Surrogate-model predictions

crystal	space group	system	method	remark	result
4H-SiC	P63mc	Cl on C's site next to Mg on C's site	ML-DFT-HSE06	shallow levels aren't counted	(2+/+) level relative to the valence band maximum 0.94 eV
diamond cubic Si	-	Pd on a lattice site adjacent to Cu on a lattice site	surrogate DFT-HSE06	shallow levels aren't counted	acceptor ionization energy (0/-) 0.55 eV
w-AlN	-	Ca replacing Al adjacent to As replacing N	estimated DFT-HSE06	shallow levels aren't counted	(+/0) level relative to the valence band maximum 1.6 eV
h-BN	P63/mmc	K interstitial adjacent to Zr replacing B	estimated DFT-HSE06	shallow levels aren't counted	(+/0) level relative to the valence band maximum 3.18 eV
HfZrO4	Pc	Li on Zr's site next to interstitial K, an ordered alloy	ML-DFT-HSE06	shallow levels aren't counted	(0/2-) level relative to the valence band maximum 1.47 eV
cubic In2O3	-	O-site vacancy adjacent to Ta replacing In	surrogate DFT-HSE06	shallow levels aren't counted	(4+/2+) level relative to the valence band maximum 2.09 eV
fluorite CaF2	-	vanadium interstitial adjacent to Mn replacing Ca	surrogate DFT-HSE06	shallow levels aren't counted	(4+/3+) level relative to the valence band maximum 1.01 eV
corundum (Al2O3)	-	N interstitial adjacent to a Be interstitial	ML-estimated DFT-HSE06	shallow levels aren't counted	(3+/2+) level relative to the valence band maximum 1.84 eV
tungstenite (WS2)	P63/mmc	I replacing S adjacent to C replacing S	ML-DFT-HSE06	shallow levels aren't counted	(+/0) level relative to the valence band maximum 0.11 eV
A-type La2O3	-	C interstitial adjacent to a La-site vacancy	ML-estimated DFT-HSE06	shallow levels aren't counted	(-/3-) level relative to the valence band maximum 3.89 eV
zinc blende Si0.5Ge0.5	-	F replacing Ge adjacent to C replacing Ge, ordered alloy	ML-estimated DFT-HSE06	shallow levels aren't counted	(+/0) level relative to the valence band maximum 0.77 eV
rutile SnO2	-	Ta replacing Sn adjacent to Ca replacing Sn	ML-estimated DFT-HSE06	shallow levels aren't counted	acceptor ionization energy (0/-) 0.85 eV
monoclinic ZrO2	-	Ga replacing Zr adjacent to As replacing O	ML-predicted DFT-HSE06	shallow levels aren't counted	(6+/4+) level relative to the valence band maximum 0.84 eV
Cu2O	Pn-3m	F interstitial adjacent to N replacing O	surrogate DFT-HSE06	shallow levels aren't counted	(+/0) level relative to the valence band maximum 0.13 eV
low quartz (SiO2)	-	Li interstitial adjacent to Zn replacing Si	surrogate DFT-HSE06	shallow levels aren't counted	(+/0) level relative to the valence band maximum 0.68 eV
wurtzite BeO	-	Si replacing Be adjacent to C replacing Be	surrogate DFT-HSE06	shallow levels aren't counted	(4+/2+) level relative to the valence band maximum 3.61 eV